Estimates for ideal, clean interfaces

Crystal; Theory; Remark; Work of separation [J/m²]
Ccce AuSn4(001) on Cmmm Ta5B6(010); surrogate r2SCAN+rVV10; -; 2.01
I4/mmm TiGa3(112) on Fm-3m LuN(100); surrogate r2SCAN+rVV10; this method failed a lab check: work of separation; 1.34
Im-3m Cs(100)/Pnma Cr3C2(001) stack; surrogate r2SCAN+rVV10; -; 0.72
Fm-3m Au(111)/Fd-3m MgAl2O4(111) stack; surrogate r2SCAN+rVV10; this method failed a lab check: work of separation; 1.56
P63/mmc Tm(10-10)/P42/nmc ZrO2(100) stack; surrogate r2SCAN+rVV10; this method failed a lab check: work of separation; 2.11
Fm-3m Ir(110) on Pm-3m LaPb3(110); surrogate r2SCAN+rVV10; -; 3.35
P6/mmm LaGa2(0001)/Cmcm TiSi2(010) stack; surrogate r2SCAN+rVV10; -; 3.01
Cmcm SrSn(001)/P6/mmm NbB2(10-11) stack; surrogate r2SCAN+rVV10; -; 1.43